Rough figures, taken from calculations and perturbed at random

Al2O3 in R-3c, interstitial copper diffusion, corundum, charge +1 by approximate HSE06 -> migration enthalpy (within the (0 0 1) plane) 1.62 eV
TiO2, K(i) in the +1 charge state, anatase by approximate r2SCAN -> migration barrier (in all three dimensions) 0.73 eV
BN, 0 state of mobile interstitial Si, zinc-blende by approximate r2SCAN (remark: At the highest saddle the closed shell isn't the lowest electronic state) -> activation energy for migration (in all three dimensions) 5.92 eV
fcc Cu, Ga on Cu moving with a neighbouring V_Cu by approximate r2SCAN -> migration enthalpy (in all three dimensions) 0.94 eV
quartz-type GeO2, interstitial Si, q = +4 by approximate r2SCAN (remark: The lowest form's or the saddle's largest moves, in the smaller cell and then in HSE06, add up to over 0.8 Å, so HSE06's value is less sure) -> migration barrier (along [0 0 1]) 1 eV
rutile SnO2, Be_i(+2) by approximate r2SCAN -> migration energy (along [0 0 1]) 0.68 eV
SrTiO3 in I4/mcm, Ar migration by the interstitial mechanism, tetragonal, charge 0 by approximate r2SCAN -> migration barrier (within the (1 -1 0) plane) 0.86 eV
LaAlO3 in R-3c, mobile interstitial Hf in charge state +4, rhombohedral by approximate r2SCAN (remark: In r2SCAN a form with the displaced host atom further from the guest, or the host further rearranged, lies up to 0.5 eV below the lowest compact form) -> migration energy (in all three dimensions) 3.42 eV
SiO2 in P3221, interstitial S diffusion, α-quartz, charge 0 by approximate r2SCAN -> migration barrier (along [0 0 1]) 1.23 eV
zinc-blende AlAs, interstitially diffusing Zn carrying total charge +2 by approximate r2SCAN -> migration enthalpy (in all three dimensions) 0.6 eV
BAs, La on B moving with a neighbouring V_B, q = -3, zinc-blende by approximate HSE06 -> migration energy (in all three dimensions) 3.19 eV
hexagonal La2O3, In(i) [+1] by approximate HSE06 -> migration energy (within the (0 0 1) plane) 0.89 eV